Machine-learning estimates, not calculations

Formula & Symmetry & System & Functional & Remark & Result \\
\hline
zinc-blende BAs & - & first-neighbour pair formed by Ta occupying one B site and a single K interstitial & ML-predicted HSE06 & shallow levels aren't counted & ε(+2/+1) above the valence band maximum 0.7 eV \\
litharge-type SnO & - & nearest-neighbor pair of Sc on the Sn site and S substituting for O & ML-HSE06 & - & fixed-charge binding energy (q = +1) 0.15 eV \\
germanium & - & first-neighbour pair formed by the Se_Ge substitutional defect and one Mg atom in place of a host Ge atom & ML-estimated HSE06 & - & binding energy (positive if they attract) (Fermi level at the valence band's top) 1.76 eV \\
wurtzite GaN & P63mc & Ca on Ga's site next to Hf on Ga's site & estimated HSE06 & - & binding energy of the pair in charge state +1 0.24 eV \\
cassiterite (SnO2) & - & C on O's site next to O on Sn's site & surrogate HSE06 & - & binding energy (positive if they attract) (between neutral defects) 5.77 eV \\
InP & - & mobile interstitial O [-2], zinc-blende & ML-predicted HSE06 & - & rate-limiting migration barrier 1.89 eV \\
zinc-blende AlAs & - & first-neighbour pair formed by one Te atom in place of a host As atom and Cd substituting for Al & ML-HSE06 & - & binding energy, neutral complex from neutral partners 2.62 eV \\
HfO2 & Pca21 & Si on Hf's site next to interstitial Co & ML-HSE06 & shallow levels aren't counted & location of ε(-1/-2) above the valence band edge 5.11 eV \\
AlN & - & Hf_Al–V_Al complex with charge -2, wurtzite & estimated r2SCAN & - & migration enthalpy 2.74 eV \\
monoclinic ZrO2 & - & Te at a site normally held by O next to substitutional Ga on the Zr site & ML-estimated HSE06 & - & pair binding energy for a Fermi level at the conduction band's bottom 1.4 eV \\
silicon & - & extra C atom between lattice sites paired with O on the Si sublattice at nearest-neighbour distance & surrogate HSE06 & - & binding energy for all-neutral constituents 3.1 eV \\
fluorite CaF2 & - & nearest-neighbor pair of P on the F site and substitutional Ga on the Ca sublattice & surrogate HSE06 & - & binding energy, neutral complex from neutral partners 4.89 eV \\
monoclinic Ga$_2$O$_3$ & - & Ti replacing Ga paired with a vanadium interstitial & ML-estimated HSE & shallow levels aren't counted & (+1/0) level relative to the valence band maximum 3.85 eV \\
4H-SiC & P63mc & single B atom replacing Si immediately neighbouring a single Ta atom replacing C & surrogate HSE06 & shallow levels aren't counted & +1/0 transition level relative to the CBM (downward) 2.32 eV \\
cubic BN & - & Cu interstitial beside a Br_N substitution & surrogate HSE06 & - & binding energy with pair and constituents neutral 1.83 eV \\
rutile TiO2 & - & Ge_Ti-Be_i complex & surrogate HSE06 & - & complex binding energy, Ge_Ti(0) + Be_i(+1) → Ge_Ti–Be_i(+1) 0.04 eV \\
ZrSiO4 & I41/amd & Ni-on-Zr substitution with the Mo_Zr substitutional defect as its nearest neighbour & estimated HSE06 & shallow levels aren't counted & energy of the +2/+1 transition above the valence band top 0.79 eV \\
garnet Y3Al5O12 & - & Cd_i^0 & ML-predicted HSE06 & - & diffusion barrier 0.52 eV \\
zinc-blende GaAs & - & Sn substituting for Ga paired with Cl on the As sublattice at nearest-neighbour distance & surrogate HSE06 & shallow levels aren't counted & ε(+2/+1) above the valence band maximum 0.31 eV \\
α-Al2O3 & R-3c & complex of hafnium in place of one aluminum atom and interstitial lithium & ML-predicted HSE06 & - & neutral binding energy 2.24 eV \\
diamond & - & C vacancy next to a Co atom at an interstitial site & estimated HSE06 & - & binding energy of the neutral pair 7.16 eV \\
In0.5Ga0.5As, with In and Ga in alternate (001) planes (the real alloy is mostly random) & - & Y on In's site next to interstitial Be & ML-predicted HSE06 & - & binding energy (attraction positive) for Y_In(0) + Be_i(+2) → Y_In–Be_i(+2) 0.13 eV \\
HfZrO4 & Pc & N on the O site paired with Y replacing a Hf atom, an ordered alloy & ML-predicted HSE06 & - & complex binding energy, N_O(+1) + Y_Hf(-1) → N_O–Y_Hf(0) 0.23 eV \\
hafnon, HfSiO4 & - & C(i) [+2] & ML-r2SCAN & - & long-range migration barrier 1.99 eV \\